A fitted model's guesses for known or invented materials (not calculations).

formula	space group	theory	result
NaCaPt6Cu2B2	P6/mmm	ML-r2SCAN meta-GGA	imaginary part of the interband dielectric function at 0.5 eV 52
TiMnP	P-62m	ML-DFT (PBEsol)	DOS at the Fermi level 0.58 per eV per atom